Estimates, from a fitted model

# ML-estimated melting point [K]; ML-estimated linear thermal expansion coefficient [10⁻⁶/K]
Re2PdO8: 810 18.0
SbSe2: 830 17.6
Ir2CoSb: 1600 11.0
Rb0.01K0.99: 340 65.0
Cs2SeI6: 710 45.2
LiSn2Ir: 1400 13.7
Cs5SiAs3Ga3P3: 1100 21.7
KN: 700 34.7
Sr2SeO5: 1600 15.8
Na3Bi2: 780 32.7
Cs2Sn(AsSe3)2: 770 26.7
tetragonal BaIn4 (#139): 970 20.5
BAs4I11N4: 440 28.0
Ca0.5Ba0.5F2: 1500 20.0
WZn2: 1500 11.5
Cs2KSb: 840 39.0
Ni3O2: 1500 12.1
Cs4CaH6: 780 26.0
Yb2MnO4: 2200 6.7
BaPbHg: 970 20.2
MgSc2O4: 2600 7.5
orthorhombic Cs2YO3 (#36): 1400 18.0
AgRhAs: 1300 13.5
Pt3Ge: 1400 11.4
Li2Mg: 550 39.8
YPd: 1700 15.1
Rb6BSb3: 850 32.9
Ba3Te5: 1400 17.2
Ca0.6Sr0.4F2: 1500 19.3
orthorhombic Br2CdO6 (#19): 590 33.0
Sn0.17Ge0.83Sb2Te4: 800 19.9
orthorhombic KAl2 (#74): 900 24.8